A fitted model's guesses for real and hypothetical materials (not simulated directly).

[ML-RPBE] BaAu3Te3 in P63/m, (21-30) surface: RPBE adsorption energy of CO = -0.24 eV
[ML-RPBE] VCo2Pt in R-3m, (10-11) surface: energy of nitrogen adsorption with the revised Perdew–Burke–Ernzerhof (RPBE) functional = -0.79 eV
[ML-RPBE] CaSc2Pt3 in P4/mmm, (100) surface: energy of hydrogen adsorption with the revised Perdew–Burke–Ernzerhof (RPBE) functional = -0.51 eV
[ML-DFT (r2SCAN)] Cu3Sn in P4/nmm, (001) surface: COOH adsorption energy using the regularized-restored SCAN (r²SCAN) functional = -0.22 eV
[ML-RPBE] TaAuGaPa in Pmmm, (111) surface: energy of oxygen adsorption with the revised Perdew–Burke–Ernzerhof (RPBE) functional = -2.16 eV
[ML-DFT (r2SCAN)] Zn3Zr in Pm-3m, (211) surface: energy of hydrogen adsorption with the regularized-restored SCAN (r²SCAN) functional = -0.54 eV
[ML-RPBE] Sm5Si3C in P63/mcm, (11-22) surface: energy of nitrogen adsorption with the revised Perdew–Burke–Ernzerhof (RPBE) functional = -1.57 eV
[ML-RPBE] Cu2YSi in Pnma, (110) surface: energy of oxygen adsorption with the revised Perdew–Burke–Ernzerhof (RPBE) functional = -1.75 eV
[ML-DFT (r2SCAN)] Ga5V2In in I4/mmm, (114) surface: CO adsorption energy using the regularized-restored SCAN (r²SCAN) functional = -1.68 eV
[ML-DFT (r2SCAN)] Al5ZrC5 in C2/m, (010) surface: energy of fluorine adsorption with the regularized-restored SCAN (r²SCAN) functional = -1.90 eV
[ML-RPBE] SrCa2Ag2 in P4/mbm, (110) surface: energy of hydrogen adsorption with the revised Perdew–Burke–Ernzerhof (RPBE) functional = -0.48 eV
[an ML model of the study of adsorption in HSE06 (starting from r²SCAN's structures)] Y5Se8 in C2/m, (100) surface: DFT-HSE06 adsorption energy of atomic oxygen = 1.16 eV
[ML-RPBE] Ir4CoZn3 in Pm, (011) surface: energy of oxygen adsorption with the revised Perdew–Burke–Ernzerhof (RPBE) functional = 0.35 eV
[ML-RPBE] AgPd2 in P-3m1, (02-21) surface: energy of nitrogen adsorption with the revised Perdew–Burke–Ernzerhof (RPBE) functional = 0.80 eV
[ML-RPBE] indium(III) phosphide in F-43m, (110) surface: RPBE adsorption energy of OH = 0.36 eV
[an ML model of the study of adsorption in HSE06 (starting from r²SCAN's structures)] C49H26 in P1, (001) surface: DFT-HSE06 adsorption energy of atomic oxygen = 2.01 eV
[ML-RPBE] YSrGe2 in Pmma, (001) surface: RPBE adsorption energy of CO = -0.71 eV
[ML-DFT (r2SCAN)] Nb14RhN7S14 in P-3, (0001) surface: energy of hydrogen adsorption with the regularized-restored SCAN (r²SCAN) functional = -0.25 eV
[ML-RPBE] InCoV2 in Immm, (112) surface: energy of nitrogen adsorption with the revised Perdew–Burke–Ernzerhof (RPBE) functional = -1.70 eV
[an ML model of the study of adsorption in HSE06 (starting from r²SCAN's structures)] GaSr2 in I4/mmm, (001) surface: CO adsorption energy (HSE06) = -1.18 eV
[ML-BEEF-vdW, on RPBE's structures] SnPd5Ge in P4/mmm, (110) surface: adsorption energy ΔE_O calculated with the BEEF-vdW functional = 1.03 eV
[ML-RPBE] GdFeO3-type SRO, (010) surface: energy of oxygen adsorption with the revised Perdew–Burke–Ernzerhof (RPBE) functional = 1.18 eV
[ML-DFT (r2SCAN)] Ag5ZnVNb in P4/mbm, (310) surface: CO adsorption energy using the regularized-restored SCAN (r²SCAN) functional = -1.98 eV
[ML-RPBE] BeRe7Si16 in Pmma, (001) surface: energy of oxygen adsorption with the revised Perdew–Burke–Ernzerhof (RPBE) functional = -0.45 eV
[an ML model of the study of adsorption in HSE06 (starting from r²SCAN's structures)] Th3CN2 in P-3m1, (01-12) surface: DFT-HSE06 adsorption energy of atomic hydrogen = -0.61 eV
[an ML model of the study of adsorption in HSE06 (starting from r²SCAN's structures)] AuPt6Mg in R32, (01-15) surface: DFT-HSE06 adsorption energy of atomic sulfur = -1.78 eV
[an ML model of the study of adsorption in HSE06 (starting from r²SCAN's structures)] LaSbTe3 in P21/m, (001) surface: CO adsorption energy (HSE06) = -0.19 eV
[ML-RPBE] Nb8Cu7Ag in P4/mmm, (101) surface: energy of oxygen adsorption with the revised Perdew–Burke–Ernzerhof (RPBE) functional = -2.03 eV
[ML-RPBE] Zn2Pt2Ga in P-3m1, (01-11) surface: RPBE adsorption energy of COOH = -0.33 eV
[ML-RPBE] Ni2MnO4 in Fd-3m, (110) surface: energy of oxygen adsorption with the revised Perdew–Burke–Ernzerhof (RPBE) functional = 1.56 eV
[ML-DFT (r2SCAN)] Y4Ti2N in I4/mmm, (001) surface: CO adsorption energy using the regularized-restored SCAN (r²SCAN) functional = -3.48 eV
[ML-DFT (r2SCAN)] Cr2ScZr3N6 in Cmmm, (221) surface: energy of sulfur adsorption with the regularized-restored SCAN (r²SCAN) functional = -1.88 eV